Estimates, from a fitted model

Columns: ML-estimated elastic constant C11 [GPa]; ML-estimated Young's modulus [GPa]; ML-estimated enthalpy of formation [eV/atom]; ML-estimated volume per atom [Å³]
SrI₀.₉₇Br₀.₀₃F [P4/nmm]: 63, 38, -3.12, 26
O₇Tb₂Zr₂: 311, 230, -3.84, 13.2
Ta2Al17: 161, 140, -0.16, 16.7
KBr₀.₄₈Cl₀.₅₂ [Fm3̄m]: 37.7, 21, -2.16, 33
CuMg: 87, 80, -0.10, 15.5
As₇Ga₄In₃: 104, 90, -0.34, 25
MgO₄Te: 238, 220, -1.88, 11.0
barium bromochloride: 55, 36, -2.83, 31
La₄MgSb₀.₀₃Co₀.₉₇: 51, 42, -0.17, 30
CoCuNi: 243, 180, 0.00, 11.3
Fe2Ir: 250, 220, -0.09, 13.1
Cd3Ir5Ru: 313, 200, 0.06, 15.9
Sn₀.₇₂V₀.₂₈: 127, 120, -0.08, 21
CsGa₃Sb₄Zn: 62, 51, -0.27, 30
Al₂Ge₃Mn₃O₁₂: 286, 210, -2.44, 10.4
Ir₅Mg₃: 310, 190, -0.27, 15.5